crystal	space group	functional	hole effective mass [m_0]
Ca$_{26}$Hg(O$_{2}$)$_{27}$	I4/mmm	ML-r²SCAN	4